Machine-learning estimates, not calculations

CuAu-I ordered InGaAs2 (P-4m2), Si_In substitution beside Li on the In site, an ordered alloy | estimated HSE06 (remark: shallow levels aren't counted) | transition level above valence band (0/-1): 0 eV
polar orthorhombic HfO2, Zr_Hf-K_i complex | ML-HSE06 (remark: shallow levels aren't counted) | 0/-1 charge-state transition energy above the VBM: 5.74 eV
4H-SiC, Sc_Si-O_i complex | ML-estimated HSE06 (remark: shallow levels aren't counted) | +1/0 charge-state transition energy above the VBM: 0.54 eV
litharge-type SnO, one C atom in place of a host Sn atom in the first coordination shell of the F_i defect | estimated HSE06 (remark: shallow levels aren't counted) | ε(0/-1) − E_V: 0.53 eV
zinc-blende GaP, substitutional La on the Ga sublattice paired with a V_P vacancy | ML-predicted HSE06 (remark: shallow levels aren't counted) | transition level above valence band (+1/-1): 1.13 eV
Hf0.5Zr0.5O2 in hafnia's polar orthorhombic form, with Hf and Zr in alternate (001) planes, nearest-neighbor pair of a H_i interstitial and a Zr atom occupying a Hf site | ML-estimated HSE06 (remark: shallow levels aren't counted) | energy of the -1/-2 transition above the valence band top: 5.26 eV
InGaZnO4 (P2/m), substitutional Al on the Ga sublattice next to a Ga interstitial, an ordered alloy | estimated HSE06 (remark: shallow levels aren't counted) | +3/+1 charge-state transition energy above the VBM: 2.6 eV
rutile SnO2 (P42/mnm), interstitial Mn atom and Cd at a site normally held by Sn side by side | ML-estimated HSE06 (remark: shallow levels aren't counted) | ε(+1/0) referenced to the valence band edge: 2.22 eV
B4 ZnO, nearest-neighbour configuration of a vacancy on the Zn sublattice and Be occupying one Zn site | estimated HSE06 (remark: shallow levels aren't counted) | (+1/0) level measured from the valence band maximum: 0.35 eV
2H-AlN, first-neighbour pair formed by the Ti-on-Al substitution and Li at an interstitial site | estimated HSE06 (remark: shallow levels aren't counted) | transition level above valence band (+2/+1): 2.8 eV
α-quartz SiO2, Ba occupying one Si site immediately neighbouring Zr occupying one Si site | estimated HSE06 (remark: shallow levels aren't counted) | location of ε(+1/0) above the valence band edge: 1.07 eV
α-Al2O3 (R-3c), As_O-Ti_Al complex | ML-estimated HSE06 (remark: shallow levels aren't counted) | +6/+5 level relative to the VBM: 0.02 eV
bixbyite Y2O3, Nb on Y's site next to Zr on Y's site | surrogate HSE06 (remark: shallow levels aren't counted) | transition level above valence band (0/-1): 5.24 eV
ZrSiO4 (I41/amd), complex of B replacing a Zr atom and La in place of one Zr atom | surrogate HSE06 (remark: shallow levels aren't counted) | thermodynamic 0/-1 level above the valence band: 1.19 eV
β-Ga2O3, single Ti atom replacing Ga directly beside P on the O sublattice | ML-estimated HSE06 (remark: shallow levels aren't counted) | +2/0 level, VBM-referenced: 2.19 eV
m-ZrO2, substitutional Mg on the Zr site adjacent to Na on the Zr sublattice | ML-HSE06 (remark: shallow levels aren't counted) | ε(-1/-3) referenced to the valence band edge: 1.64 eV
silicon, Co_Si-Be_i pair | ML-predicted HSE06 (remark: shallow levels aren't counted) | location of ε(0/-1) above the valence band edge: 0.95 eV
diamond (C), 1NN complex of a vacancy on the C sublattice with B substituting for C | ML-predicted HSE06 (remark: shallow levels aren't counted) | E(+1/0) − E_VBM: 0.94 eV
orthorhombic Si2N2O, first-neighbour pair formed by the F-on-O substitution and Ga at a site normally held by O | ML-HSE06 (remark: shallow levels aren't counted) | +3/+2 level, VBM-referenced: 0.52 eV
cubic Sc2O3, B on Sc's site next to interstitial Fe | ML-estimated HSE06 (remark: shallow levels aren't counted) | +2/+1 charge-state transition energy above the VBM: 2.77 eV
tetragonal SrTiO3, Fe_Sr-Si_Ti complex | ML-HSE06 (remark: shallow levels aren't counted) | +1/0 ionization level above the VBM: 1.55 eV
zinc-blende ZnS, substitutional Si on the Zn sublattice next to a Si_Zn substitution | ML-HSE06 (remark: shallow levels aren't counted) | +4/+2 charge-state transition energy above the VBM: 1.33 eV
bixbyite In2O3, substitutional lithium on the indium sublattice next to zinc replacing an indium atom | ML-HSE06 (remark: shallow levels aren't counted) | location of ε(+2/+1) above the valence band edge: 0.02 eV
zinc-blende InP, nearest-neighbor pair of F in place of one P atom and a F_P substitution | surrogate HSE06 (remark: shallow levels aren't counted) | ε(+2/+1) above the valence band maximum: 1.04 eV